Estimates for ideal, clean interfaces

TiNiSn(110) (F-43m)/LiZnP(110) (F-43m) interface
functional: ML-estimated r2SCAN+rVV10
work of separation W_sep: 2.47 J m⁻²

I4/mmm Pt2Si(112) on P4/nmm PrOCl(001)
functional: ML-estimated r2SCAN+rVV10
remark: this method failed a lab check: work of separation
work of separation W_sep: 0.45 J m⁻²

Ti5Si3(0001) (P6_3/mcm)/ZrS2(0001) (P-3m1) interface
functional: ML-estimated r2SCAN+rVV10
remark: this method failed a lab check: work of separation
work of separation W_sep: 2.12 J m⁻²

InGaAs2(100) (P-4m2) [zincblende (110)]/Rb2PbCl6(110) (Fm-3m) interface
functional: ML-estimated r2SCAN+rVV10
work of separation W_sep: 0.77 J m⁻²

Pt(111)/Nb-ended NbB2(0001)
functional: ML-estimated r2SCAN+rVV10
remark: this method has passed no lab check, and failed one on pairs that react
work of separation W_sep: 6.14 J m⁻²

Ta3B2(111) (P4/mbm)/PtS(101) (P4_2/mmc) interface
functional: ML-estimated r2SCAN+rVV10
remark: this method failed a lab check: work of separation
work of separation W_sep: 3.36 J m⁻²

LaZn5(10-10) (P6/mmm)/LaRh(010) (Cmcm) interface
functional: ML-estimated r2SCAN+rVV10
work of separation W_sep: 2.15 J m⁻²

IrO2(100) (P4_2/mnm)/TaNi2(112) (I4/mmm) interface
functional: ML-estimated r2SCAN+rVV10
work of separation W_sep: 4.9 J m⁻²

Fm-3m TaC(100) on P63/mmc Ru(10-10)
functional: ML-estimated r2SCAN+rVV10
work of separation W_sep: 3.53 J m⁻²

GaF3(10-14) (R-3c)/Cs2PtCl6(100) (Fm-3m) interface
functional: ML-estimated r2SCAN+rVV10
work of separation W_sep: 0.33 J m⁻²

VN(100) (Fm-3m)/TiSi2(001) (Fddd) interface
functional: ML-estimated r2SCAN+rVV10
work of separation W_sep: 2.11 J m⁻²

P6/mmm YCu5(10-10) on P63/mmc MgMoN2(0001)
functional: ML-estimated r2SCAN+rVV10
remark: this method failed a lab check: work of separation
work of separation W_sep: 2.39 J m⁻²

Be(0001)/OsO2(101)
functional: ML-estimated r2SCAN+rVV10
remark: this method has passed no lab check, and failed one on pairs that react
work of separation W_sep: 3.82 J m⁻²

K2PtS2(011) (Immm)/CaCN2(11-20) (R-3m) interface
functional: ML-estimated r2SCAN+rVV10
work of separation W_sep: 0.8 J m⁻²

Li(110) on Ti-ended Ti2GaC(0001) (211 MAX structure)
functional: ML-estimated r2SCAN+rVV10
remark: this method has passed no lab check, and failed one on pairs that react
work of separation W_sep: 2.05 J m⁻²

LaZn5(0001) (P6/mmm)/Dy(0001) (P6_3/mmc) interface
functional: ML-estimated r2SCAN+rVV10
work of separation W_sep: 2.74 J m⁻²

Ir2Si(001) (Pnma)/Nb2B3(010) (Cmcm) interface
functional: ML-estimated r2SCAN+rVV10
work of separation W_sep: 4.88 J m⁻²

RuS2(100) (Pa-3)/CaCN2(11-20) (R-3m) interface
functional: ML-estimated r2SCAN+rVV10
work of separation W_sep: 0.7 J m⁻²

Cr3C2(001) (Pnma)/NdOCl(001) (P4/nmm) interface
functional: ML-estimated r2SCAN+rVV10
remark: this method failed a lab check: work of separation
work of separation W_sep: 0.85 J m⁻²

R-3m PtCoO2(0001) on P63/mmc GaS(0001)
functional: ML-estimated r2SCAN+rVV10
remark: this method failed a lab check: work of separation
work of separation W_sep: 1.88 J m⁻²

Ni(111) (Fm-3m)/CaGeN2(110) (I-42d) interface
functional: ML-estimated r2SCAN+rVV10
remark: this method failed a lab check: work of separation
work of separation W_sep: 2.08 J m⁻²

Fm-3m ScN(100) on P4/nmm LaOF(001)
functional: ML-estimated r2SCAN+rVV10
work of separation W_sep: 0.91 J m⁻²

CdCl2(0001) (R-3m)/SrZnF4(112) (I4_1/a) interface
functional: ML-estimated r2SCAN+rVV10
work of separation W_sep: 0.36 J m⁻²

Ag(100) (Fm-3m)/Zr(10-10) (P6_3/mmc) interface
functional: ML-estimated r2SCAN+rVV10
work of separation W_sep: 2.69 J m⁻²